Machine-learning estimates, not calculations

At the estimated r2SCAN+rVV10 level, Im-3m Fe(110) on I4/mmm Na2HgO2(001) (remark: this method failed a lab check: work of separation) shows a work of separation of 0.49 J/m². According to estimated r2SCAN+rVV10, orthorhombic V2B3(111)/hexagonal WC(10-10) has a work of separation of 4.02 J/m². At the estimated r2SCAN+rVV10 level, a Pt3Sn(111)/MoSi-terminated Mo3Si(001) (A15 structure) stack (remark: this method has passed no lab check, and failed one on pairs that react) shows a work of separation of 3.73 J/m². According to estimated r2SCAN+rVV10, Pmmm KAuO2(010) on I-42d AgGaSe2(101) has a work of separation of 0.29 J/m². According to estimated r2SCAN+rVV10, cubic ZrRu(110)/tetragonal Ca4As2O(001) (remark: this method failed a lab check: work of separation) has a work of separation of 1.6 J/m². According to estimated r2SCAN+rVV10, rhombohedral BaSnF6(11-20)/trigonal Tm2O2S(0001) has a work of separation of 0.78 J/m². At the estimated r2SCAN+rVV10 level, tetragonal NbIr(110)/tetragonal WB(112) shows a work of separation of 5.11 J/m². According to estimated r2SCAN+rVV10, P43212 ZnP2(001) on P4/nmm Ba2OTe(001) has a work of separation of 0.67 J/m². At the estimated r2SCAN+rVV10 level, F-43m SiC(110) on Pbcm CaNb2O4(010) shows a work of separation of 1.27 J/m². According to estimated r2SCAN+rVV10, P63/mmc TiSe(10-10) on Fm-3m TaN(100) has a work of separation of 1.33 J/m². According to estimated r2SCAN+rVV10, cubic ScSe(100)/orthorhombic Y3Ge5(001) has a work of separation of 1.07 J/m². According to estimated r2SCAN+rVV10, hexagonal Hf5Ge3(10-11)/monoclinic In6S7(001) (remark: this method failed a lab check: work of separation) has a work of separation of 2.45 J/m².